Surrogate-model predictions

When the lanthanum-aluminum pair (LaSi–AlSi) in HfSiO4 (hafnium orthosilicate) (No. 141) is calculated with ML-predicted HSE, the binding energy (positive if they attract) (Al_Si(0) + La_Si(+2) → Al_Si–La_Si(+2)) is 0.54 eV.
We ran surrogate HSE on the strontium-sodium pair (SrHf–NaHf) in ferroelectric orthorhombic hafnia (remark: shallow levels aren't counted) and found that its transition level above valence band (-1/-3) is 1.57 eV.
We ran estimated HSE on the vacancy-aluminum pair (VGa–AlGa) in GaAs (gallium(III) arsenide) (remark: shallow levels aren't counted) and found that its transition level above valence band (-2/-3) is 0.74 eV.
We ran ML-predicted HSE on Ta on Zr's site next to interstitial H in HfZrO4 (Pc) (an ordered alloy) (remark: shallow levels aren't counted) and found that its transition level above valence band (0/-1) is 4.81 eV.
We ran ML-HSE on Li on Sn's site next to interstitial F in rutile SnO2 (P42/mnm) and found that its binding energy (positive if they attract) (between neutral defects) is 1.7 eV.
We ran ML-estimated HSE on the nickel-zirconium pair (Ni_i–Zr_Ga) in GaN (gallium(III) nitride) and found that its binding energy (positive if they attract) (Fermi level at the conduction band's bottom) is 0.18 eV.
When Hf on Si's site next to interstitial N in alpha-quartz SiO2 (P3221) is calculated with ML-predicted HSE (remark: shallow levels aren't counted), the transition level above valence band (+1/0) is 2.64 eV.
When the manganese-zirconium pair (Mn_i–Zr_Sr) in antiferrodistortive STO is calculated with estimated HSE (remark: shallow levels aren't counted), the transition level above valence band (+4/+3) is 2.06 eV.
When the manganese-magnesium pair (Mn_i–Mg_In) in c-indium(III) oxide is calculated with estimated HSE (remark: shallow levels aren't counted), the transition level above valence band (+1/0) is 2.48 eV.
We ran ML-estimated HSE on chromium interstitial migration in CdTe (cadmium telluride) (q = +1) and found that its migration barrier is 0.49 eV.
We ran surrogate r²SCAN on N migration by the vacancy mechanism in GeO2 (P3121) (α-quartz, on O's site, paired with a vacancy of O, charge +3) and found that its migration barrier is 2.48 eV.
When the selenium-gallium pair (SeP–GaP) in InP (indium(III) phosphide) is calculated with ML-predicted HSE, the binding energy (positive if they attract) (between neutral defects) is 0.92 eV.
We ran surrogate HSE on the antimony-molybdenum pair (SbAl–MoAl) in α-aluminum oxide and found that its binding energy (positive if they attract) (between neutral defects) is 0.59 eV.
We ran estimated HSE on Hf on Zn's site next to a vacancy of Zn in wurtzite ZnO (P63mc) and found that its binding energy (positive if they attract) (Hf_Zn(+2) + v_Zn(-2) → Hf_Zn–v_Zn(0)) is 2.23 eV.
We ran ML-estimated HSE on the chlorine-molybdenum pair (Cl_i–Mo_Zr) in baddeleyite (zirconium dioxide) (remark: shallow levels aren't counted) and found that its transition level above valence band (+3/+2) is 2 eV.
When the molybdenum-carbon pair (MoSc–CSc) in cubic scandia is calculated with ML-estimated HSE, the binding energy (positive if they attract) (Fermi level at mid-gap) is 0.64 eV.